Estimates for ideal, clean interfaces

| Crystal | Method | Remark | Work of separation [J/m²] |
|---|---|---|---|
| C2/m TaSb2(10-1) on P213 RhSi(100) | surrogate r2SCAN+rVV10 | - | 1.3 |
| C(0001) [P63/mmc] covered by LaSe(100) [Fm-3m] | surrogate r2SCAN+rVV10 | - | 0.52 |
| PbCl2(100) [Pnma] covered by BaSe(100) [Fm-3m] | surrogate r2SCAN+rVV10 | - | 0.36 |
| V3B4(110) [Immm] covered by NbN(100) [Fm-3m] | surrogate r2SCAN+rVV10 | - | 3.97 |
| MoP(10-10) [P-6m2] covered by Sr3SnO(100) [Pm-3m] | surrogate r2SCAN+rVV10 | - | 2.19 |
| Fe(110) [Im-3m] covered by Li(100) [Im-3m] | surrogate r2SCAN+rVV10 | - | 2.5 |
| GaN(111)B [F-43m] covered by Pt(111) [Fm-3m] | surrogate r2SCAN+rVV10 | this method failed a lab check: work of separation | 2.53 |
| Pt3Te4(0001) [R-3m] covered by NbAs(001) [I41md] | surrogate r2SCAN+rVV10 | - | 2.41 |
| P63/mmc Zr2N2S(0001) on F-43m SiC(100) | surrogate r2SCAN+rVV10 | - | 3.07 |
| KHoS2(10-11) [R-3m] covered by RbYS2(10-11) [R-3m] | surrogate r2SCAN+rVV10 | - | 1.11 |
| FePt(001) [P4/mmm] covered by NdMg2(100) [Fd-3m] | surrogate r2SCAN+rVV10 | - | 3.71 |
| Cu3TaS4(100) [P-43m] covered by TaGe2(10-11) [P6222] | surrogate r2SCAN+rVV10 | this method failed a lab check: work of separation | 0.85 |
| Cmcm LaRh(010) on I-4 ZnIn2Se4(001) | surrogate r2SCAN+rVV10 | this method failed a lab check: work of separation | 1.89 |
| VTc(110) [Pm-3m] covered by Ag3Sn(001) [Pmmn] | surrogate r2SCAN+rVV10 | - | 3.02 |
| Pm-3m TiIr3(110) on P63/mcm Hf5Ge3(10-10) | surrogate r2SCAN+rVV10 | - | 5.71 |
| Cr5B3(101) [I4/mcm] covered by TaIr3(100) [Pm-3m] | surrogate r2SCAN+rVV10 | - | 5.88 |
| FeAs2(101) [Pnnm] covered by Ti3InN(100) [Pm-3m] | surrogate r2SCAN+rVV10 | this method failed a lab check: work of separation | 3.28 |
| SnS2(0001) [P-3m1] covered by SbI3(0001) [R-3] | surrogate r2SCAN+rVV10 | - | 0.2 |
| HfGeO4(001) [I41/a] covered by TaAs2(20-1) [C2/m] | surrogate r2SCAN+rVV10 | this method failed a lab check: work of separation | 0.86 |
| NaCl(110) [Fm-3m] covered by BaSnF6(11-20) [R-3] | surrogate r2SCAN+rVV10 | - | 0.34 |
| Sb(0001) [R-3m] covered by SrAg5(0001) [P6/mmm] | surrogate r2SCAN+rVV10 | - | 1.01 |
| P63/mmc Tb(10-11) on Fd-3m LiGa(111) | surrogate r2SCAN+rVV10 | - | 1.74 |
| Im-3m W(100) on R-3m Ti8C5(01-12) | surrogate r2SCAN+rVV10 | - | 6.25 |
| MnSb(10-11) [P63/mmc] covered by MoB(001) [I41/amd] | surrogate r2SCAN+rVV10 | - | 2.58 |
| MoS2(0001) [P63/mmc] covered by ZrIr3(111) [Pm-3m] | surrogate r2SCAN+rVV10 | this method failed a lab check: work of separation | 1.86 |
| SiSe2(010) [Ibam] covered by Ni3Si(111) [Pm-3m] | surrogate r2SCAN+rVV10 | this method failed a lab check: work of separation | 0.85 |
| V8N(100) [P42/mnm] covered by MgB2(10-10) [P6/mmm] | surrogate r2SCAN+rVV10 | - | 6.24 |
| TeO3(11-20) [R-3c] covered by Pt(100) [Fm-3m] | surrogate r2SCAN+rVV10 | this method failed a lab check: work of separation | 2.38 |
| GaN(110) [F-43m] covered by Ag3Sn(021) [Pmmn] | surrogate r2SCAN+rVV10 | this method failed a lab check: work of separation | 1.23 |
| LuS(100) [Fm-3m] covered by Hf5Ge3(10-10) [P63/mcm] | surrogate r2SCAN+rVV10 | - | 2.29 |
| Cu3TaSe4(110) [P-43m] covered by InGaP2(100) [P-4m2] [zincblende (110)] | surrogate r2SCAN+rVV10 | - | 0.83 |
| LaZn5(10-10) [P6/mmm] covered by Nb3Sn(100) [Pm-3n] | surrogate r2SCAN+rVV10 | - | 3.07 |